Formula	Method	Remark	VBO (film − the substrate) [eV]
tetragonal AgAlSe₂(103)/α-BiNbO₄(100) interface	ML-r2SCAN+rVV10 with HSE06 band edges	-	2.11
tetragonal AgLaOS(001)/tetragonal PbTiO₃(100) interface	ML-r2SCAN+rVV10 with HSE06 band edges	-	0.70
tetragonal SrAu₂O₄(100)/orthorhombic ScAlN₂(100) [wurtzite (11-20)] interface	ML-r2SCAN+rVV10 with HSE06 band edges	-	-0.87
monoclinic ZnAs₂(100)/hexagonal CuAlO₂(10-10) interface	ML-r2SCAN+rVV10 with HSE06 band edges	-	1.92
R-3m GeSb2Te4(0001) on Fm-3m BaTe(100)	ML-r2SCAN+rVV10 with HSE06 band edges	-	0.26
tetragonal BaMoO₄(001)/monoclinic Ga₂O₃(100) interface	ML-r2SCAN+rVV10 with HSE06 band edges	-	-0.63
trigonal La₂O₃(0001)/hexagonal perovskite Ba₅Ta₄O₁₅(0001) interface	ML-r2SCAN+rVV10 with HSE06 band edges	-	0.73
trigonal BaMg₂Sb₂(0001)/orthorhombic K₂S₃(110) interface	ML-r2SCAN+rVV10 with HSE06 band edges	-	1.14
C2/c YNbO4(22-1) on P-421m BaS3(001), fit 2	ML-r2SCAN+rVV10 with HSE06 band edges	-	-2.16
cubic SrTiO₃(100)/tetragonal KN₃(100) interface	ML-r2SCAN+rVV10 with HSE06 band edges	-	-0.18
rhombohedral RbDyO₂(10-14)/tetragonal GeO₂(110) interface	ML-r2SCAN+rVV10 with HSE06 band edges	4f levels left out	1.41
P42/mnm MnO2(100) on I-4 ZnAl2Te4(001), fit 2	ML-r2SCAN+rVV10 with HSE06 band edges	-	-1.27
half-Heusler YPtSb(100)/rock-salt MgO(100) interface	ML-r2SCAN+rVV10 with HSE06 band edges	-	3.65
monoclinic SrNb₂O₆(010)/tetragonal CdSiAs₂(110) interface	ML-r2SCAN+rVV10 with HSE06 band edges	-	-3.47
rhombohedral YI₃(0001)/cubic C(100) interface	ML-r2SCAN+rVV10 with HSE06 band edges	-	-0.26
tetragonal GeO₂(110)/orthorhombic GdAlO₃(100) interface	ML-r2SCAN+rVV10 with HSE06 band edges	4f levels left out	0.57
Pbam PbZrO3(001) on P63/mmc InSe(0001)	ML-r2SCAN+rVV10 with HSE06 band edges	-	-0.01
orthorhombic Ag₂BaSnSe₄(100)/SiO₂(101) [P4₁2₁2] interface	ML-r2SCAN+rVV10 with HSE06 band edges	-	4.61
orthorhombic BaTiO₃(010)/rhombohedral CaCN₂(01-12) interface	ML-r2SCAN+rVV10 with HSE06 band edges	-	-1.32
I41/a BaAu2O4(110) on C2/c Ba2ZnO3(010)	ML-r2SCAN+rVV10 with HSE06 band edges	-	-0.30
cubic SiGe(110)/orthorhombic OsAs₂(001) interface, lattice match 2	ML-r2SCAN+rVV10 with HSE06 band edges	-	0.39
Fm-3m RbF(100) on P63mc ZnO(0001)A	ML-r2SCAN+rVV10 with HSE06 band edges	-	-3.19
cubic AlP(111)B/trigonal HfS₂(0001) interface	ML-r2SCAN+rVV10 with HSE06 band edges	-	1.06
cubic BeS(110)/SiC(110) [F-43m] interface, lattice match 2	ML-r2SCAN+rVV10 with HSE06 band edges	-	-0.53